Output of a DFT surrogate for real and hypothetical materials (not first-principles results).

Cu1 O3 Pt1 (R-3, No. 148), 300 K | ML-r2SCAN meta-GGA | k_L (no isotope scattering) 16.5 W/(m K)
amorphous P0.75H0.25 (ρ = 2.129 g/cm³) | ML-r2SCAN+rVV10 (remark: a learned potential made the glass) | E_form 0.17 eV per atom
amorphous In0.51Al0.49O1.5 | ML-r2SCAN+rVV10 (remark: a learned potential made the glass) | density ρ 5.22 g cm⁻³
amorphous As12S48Sb17Te23 | ML-HSE06 hybrid DFT (remark: a learned potential made the glass) | estimated band gap excluding tail states 1.71 eV
glassy Al–Hf–Zr–Nb–O (14.8 at.% Al, 12.3 at.% Hf, 4.9 at.% Zr, 3.2 at.% Nb and 64.7 at.% O) | ML-r2SCAN with HSE06's shift (remark: a learned potential made the glass; this method failed a lab check) | estimated Tauc bandgap E_g 4.56 eV
amorphous As24Ga11Te65 | ML-r2SCAN+D3 (remark: a learned potential made the glass) | E_form 0.01 eV per atom
WP2(111) on Pr2O2S(01-11) | ML-r2SCAN+rVV10 with HSE06 band edges (remark: this method failed a lab check; 4f levels left out) | barrier height Φ_Bn 1.49 eV
bilayer SrCr2O4 | ML-r2SCAN+rVV10 (remark: this method failed a lab check) | interfacial work of separation 0.425 J/m²
Lu7 Na1 O34 Sb1 Ta8 V1 (Cc, No. 9) | ML-r2SCAN meta-GGA | electron effective mass 9.6 m_e
La0.8Lu0.2O1.5 on top of GaN | ML-r2SCAN with hybrid band edges (remark: a learned potential made the glass; this method failed a lab check) | CBO (insulator relative to the semiconductor) 1.64 eV
Ge2 Pd3 (0001) (R-3m, No. 166) | ML-r2SCAN meta-GGA | electron work function 4.67 eV
amorphous K0.63In0.19Si0.18O0.96 | ML-r2SCAN+rVV10 (remark: a learned potential made the glass) | E_form -2.22 eV per atom